Surrogate-model predictions

Calculations on a film of cubic RuAl (110) on C40 TaGe₂ (10-11) with ML-r2SCAN+rVV10 yield a work of separation of 3.41 J/m².
With ML-r2SCAN+rVV10, we obtain for a film of cubic MgPd (100) on trigonal MgI₂ (0001) (remark: this method failed a lab check: work of separation) a work of separation of 0.62 J/m².